formula	space group	system	method	remark	result
zinc telluride (100)/tin dioxide (100) heterostructure, fit 2	-	-	ML-r2SCAN+rVV10 with HSE06 band edges	-	valence band discontinuity ΔE_v (positive if higher in ZnTe) 3.27 eV
monoclinic RbNa2SnF8	P2/m, no. 10	-	ML-r2SCAN+U and HSE06	-	static ε_r 5.61
rhombohedral UOCl4	R3m, no. 160	-	ML-DFT-r2SCAN	-	ε_inf 3.54
orthorhombic Rb3PO4	Pnma, no. 62	-	ML-r2SCAN+U	-	ΔH_f -2.40 eV/atom
triclinic Sn3GeP16Pb4N32	P1, no. 1	-	ML-DFT-HSE06	-	estimated bandgap 3.42 eV
iridium oxide (101) covered by chromium (110)	-	-	ML-r2SCAN+rVV10	this method failed a lab check	separation work 4.45 J/m2
Im-3m W(110) on Fd-3m CoCr2O4(100)	-	-	ML-r2SCAN+rVV10 with HSE06 band edges	this method failed a lab check	Schottky barrier to the conduction band 1.82 eV
tetragonal CuMg2GaTe4	I-4, no. 82	point defect V_Cu, in the growth limit that most favours this defect	ML-r2SCAN with HSE06 band edges	further charges may be stable	E_form (E_F at midgap) -0.06 eV
monoclinic C14H8Se2	P21/c, no. 14	(C_H + H_C) defect complex, charge: 0	ML-DFT-r2SCAN	-	ΔE for site exchange of a nearby atom pair 0.85 eV
InGaSb (31.25% In)/In0.6875Al0.125Ga0.1875As0.1875P0.8125 heterojunction, strained to InP (001)	-	-	ML-HSE06 + SOC	this method failed a lab check	conduction band discontinuity ΔE_c (positive if higher in In0.6875Al0.125Ga0.1875As0.1875P0.8125) -0.23 eV
orthorhombic RbAg5F6	F222, no. 22	-	ML-DFT-r2SCAN	-	average electron effective mass 0.58 m_e
Ta–Ti–Si–O glass (19.8 at.% Ta, 6 at.% Ti, 4.2 at.% Si and 70 at.% O)	-	-	ML-r2SCAN+rVV10	a learned potential made the glass	formation energy E_f -3.06 eV/atom
Ta–Mg–O–N glass (26.2 at.% Ta, 10.7 at.% Mg, 37.3 at.% O and 25.9 at.% N)	-	-	ML-r2SCAN+rVV10	a learned potential made the glass	formation energy E_f -2.29 eV/atom
amorphous Ge10Si28Ga2Se34Te26	-	-	an ML model of a learned potential	-	mass density ρ_m 3.87 g/cm³
tetragonal CaCu4In8	I4/mmm, no. 139	-	ML-DFT-r2SCAN	-	ΔH_f -0.11 eV/atom
CaHgSe2	C2/m	-	ML-r2SCAN+rVV10	-	average electron effective mass 0.37 m_e
Si–Al–La–Y–O glass (13.1 at.% Si, 9.3 at.% Al, 9 at.% La, 6 at.% Y and 62.6 at.% O)	-	-	ML-DFT-r2SCAN	a learned potential made the glass	estimated energy gap including band tails 4.46 eV
monoclinic Mg2Si2As3P	C2, no. 5	point defect Ge_P	ML-DFT-HSE06	further charges may be stable	E(0/+1) - E_VBM 0.28 eV
monoclinic Hf4CReSe2	P2/m, no. 10	-	ML-DFT-r2SCAN	-	rigidity modulus 83 GPa
lead metastannate/K0.5Ag0.5NbO3 heterojunction, strained to SrTiO3 (001)	-	-	an ML model of a dielectric-dependent hybrid + SOC	this method failed a lab check	conduction band discontinuity ΔE_c (positive if higher in K0.5Ag0.5NbO3) -0.72 eV
hexagonal K2PbTh3O9	P63/m, no. 176	-	ML-DFT-r2SCAN	-	B_0 108 GPa
amorphous As42Y31Ga27 oxynitride with 11% N	-	-	ML-DFT-HSE06	a learned potential made the glass	estimated energy gap including band tails 4.11 eV
Al–Y–Si–O glass (18.9 at.% Al, 12.7 at.% Y, 6.9 at.% Si and 61.4 at.% O)	-	-	ML-DFT-r2SCAN	a learned potential made the glass	estimated energy gap including band tails 4.40 eV
Al–Mg–La–Si–O glass (18.7 at.% Al, 18.7 at.% Mg, 4.3 at.% La, 1.7 at.% Si and 56.6 at.% O)	-	-	ML-DFT-r2SCAN	a learned potential made the glass	energy of formation -3.08 eV/atom
orthorhombic La3BO3P2(0 0 1)	Pnma, no. 62	from the bulk band edges	ML-DFT-HSE06	-	IP 3.86 eV
tetragonal Pt3Au5	P-4m2, no. 115	-	ML-DFT-r2SCAN	-	B_0 195 GPa
CaHfAsP	R3m	(11-20) surface	ML-RPBE	-	DFT (RPBE) adsorption energy for H* 0.06 eV
tetragonal CsClI3(0 0 1)	I4/mmm, no. 139	from the bulk band edges	ML-DFT-HSE06	-	IP 6.22 eV
film of tantalum diarsenide (20-1) on lanthanum monosulfide (100)	-	-	ML-r2SCAN+rVV10	this method failed a lab check	ideal work of separation (W_sep) 1.75 J/m2
triclinic MoWSe3S	P1, no. 1	-	ML-r2SCAN+rVV10	-	hole effective mass 0.96 m_e
scandium phosphate (100) covered by silver (111)	-	-	ML-r2SCAN+rVV10 with HSE06 band edges	-	Schottky barrier to the conduction band 1.95 eV
cubic ThTi2Fe9	Fm-3m, no. 225	-	ML-DFT-r2SCAN	-	plasma energy 3.00 eV